Machine-learning estimates for real and hypothetical materials (not first-principles results)

Compound  Symmetry  Case  Theory  Remark  Result
In3YN4  Cm  (310) surface  an ML model of the study of adsorption in HSE06+D4 (starting from r2SCAN's structures)  -  adsorption energy of CO by HSE06+D4 -1.62 eV
Ca2GeSe3  Cm, no. 8  -  ML-r2SCAN+rVV10  -  hole mass 0.68 m_e
EuGa3B9H12  C2/c, no. 15  -  ML-r2SCAN  -  formation energy -0.20 eV/atom
SrSnO3–CaSnO3 heterointerface, coherently strained to (001)-oriented SrTi0.25Ge0.75O3  -  -  an ML model of a dielectric-dependent hybrid + SOC  this method failed a lab check  hole barrier from the first layer into the second 0.06 eV